Estimates from a network trained on simulations for real and hypothetical materials.

Calculations on rhombohedral Al2Ni17 (space group R-3m) with ML-r2SCAN meta-GGA yield an E_f of -0.11 eV per atom. Calculations on triclinic BP7O10N6 (space group P1) with ML-r2SCAN meta-GGA yield an E_f of -1.58 eV per atom. With ML-r2SCAN meta-GGA, we obtain for orthorhombic Ca5Y10Be18Co6 (space group Cmmm) an E_f of -0.04 eV per atom. Calculations on monoclinic Sr4Y6Ga3Pt24 (space group P2/c) with ML-r2SCAN meta-GGA yield an E_f of -1.03 eV per atom. Calculations on monoclinic MoFe3Y2 (space group C2/m) with ML-r2SCAN meta-GGA yield an E_f of 0.09 eV per atom. With ML-r2SCAN meta-GGA, we obtain for monoclinic Ti4VC4 (space group C2/m) an E_f of -0.89 eV per atom. Calculations on orthorhombic Mg8Au2In (space group Pnma) with ML-r2SCAN meta-GGA yield an E_f of -0.33 eV per atom. Calculations on monoclinic Na2IrO(Si2O7) (space group P2_1/c) with ML-r2SCAN+U yield an E_f of -2.11 eV per atom. Calculations on trigonal Sc2GaS3 (space group P-3m1) with ML-r2SCAN+rVV10 yield an E_f of -1.69 eV per atom. With ML-r2SCAN meta-GGA, we obtain for orthorhombic Zn2PdCuGe2 (space group Ibam) an E_f of -0.10 eV per atom. With ML-r2SCAN+U, we obtain for monoclinic Cd3Fe9O16 (space group Cc) an E_f of -1.58 eV per atom. Calculations on monoclinic La6KMn (space group C2/m) with ML-r2SCAN+rVV10 yield an E_f of 0.09 eV per atom. With ML-r2SCAN meta-GGA, we obtain for hexagonal NbFe8Ni10Pd3 (space group P6/mmm) an E_f of -0.08 eV per atom. With ML-r2SCAN meta-GGA, we obtain for tetragonal LaCo2O6 (space group P4_2/mnm) an E_f of -1.65 eV per atom. Calculations on monoclinic Zr6GePd3Se9 (space group P2/m) with ML-r2SCAN meta-GGA yield an E_f of -1.21 eV per atom. Calculations on CaLiF3 (space group R3c) with ML-r2SCAN meta-GGA yield an E_f of -3.70 eV per atom.